Neural-network predictions for known or invented materials (not calculations)

ML-r2SCAN meta-GGA run on Fe3Mo3C4N2 (P63/mmc) finished: imaginary dielectric function ε_2 (interband only) at 5 eV = 12.3
ML-r2SCAN meta-GGA run on MgVPt6 (P4/mmm) finished: imaginary dielectric function ε_2 (interband only) at 5 eV = 5.82
ML-r2SCAN meta-GGA run on Hf2Hg2B3 (P-3m1) finished: imaginary dielectric function ε_2 (interband only) at 5 eV = 8.15
ML-r2SCAN meta-GGA run on Sc6RhCu2 (Immm) finished: imaginary dielectric function ε_2 (interband only) at 5 eV = 6.69
ML-r2SCAN meta-GGA run on MgBa11 (Cmmm) finished: imaginary dielectric function ε_2 (interband only) at 5 eV = 1.41
ML-r2SCAN meta-GGA run on Sc6Cu2Zn (Immm) finished: imaginary dielectric function ε_2 (interband only) at 5 eV = 5.83
ML-r2SCAN meta-GGA run on CaLaRu2Ge2 (P4mm) finished: imaginary dielectric function ε_2 (interband only) at 5 eV = 8.5
ML-r2SCAN meta-GGA run on Sr3Al4CdAg4Au4 (P3m1) finished: imaginary dielectric function ε_2 (interband only) at 5 eV = 4.30
ML-r2SCAN meta-GGA run on Cu12Pt3In (Pmmm) finished: imaginary dielectric function ε_2 (interband only) at 5 eV = 5.72
ML-r²SCAN+rVV10 run on Ba6LaTa6Ni3Se26 (I-4) finished: imaginary dielectric function ε_2 (interband only) at 5 eV = 7.21
ML-r2SCAN meta-GGA run on Ti5InS2 (I4/mcm) finished: imaginary dielectric function ε_2 (interband only) at 5 eV = 7.77
ML-r2SCAN meta-GGA run on Hf2Zr3Ti2Cu3 (P4/mmm) finished: imaginary dielectric function ε_2 (interband only) at 5 eV = 8.37
ML-r2SCAN meta-GGA run on ScMnAs (Pnma) finished: imaginary dielectric function ε_2 (interband only) at 5 eV = 9.1
ML-r2SCAN meta-GGA run on Y14Ti14Mn7ZnCu2 (P3121) finished: imaginary dielectric function ε_2 (interband only) at 5 eV = 6.01
ML-r2SCAN meta-GGA run on CsRbY4CS (R-3) finished: imaginary dielectric function ε_2 (interband only) at 5 eV = 3.00
ML-r2SCAN meta-GGA run on CoTa3 (R-3m) finished: imaginary dielectric function ε_2 (interband only) at 5 eV = 12.9